Formula	Symmetry	Functional	m*_DOS (electrons) [m_0]
MnPSe3	R-3	ML-r2SCAN+rVV10	3.7
Ba3TbCoNi2SO10	P212121	ML-r2SCAN+U	7.2
Cs2Rb4Y3Pu3Se12	P21, monoclinic	ML-r2SCAN+rVV10	11.8
MgTlV4AsO14	P1, triclinic	ML-r2SCAN meta-GGA	8.0